Estimates, from a fitted model

Table. ML-estimated bulk modulus [GPa].
EuAl3: 60
Fe1.81Mg0.19SiO4: 146
BiI0.82Br0.18O: 38.5
CaCoGe2: 84
MgBi2: 37.7
Ta0.73Nb0.27Ge: 178
CeRhTe5 (space group P4/mmm, #123): 49.6
KHCl2: 15.1
Fe5AsGa2: 122
SnSe3: 27.1
Fe3Sb: 105
GdZrZnPO3: 120
Mn2Lu2SnSi2O11: 139
Co85Si15: 196
Li2Ga4O7: 105
Sb2Ca4O7: 61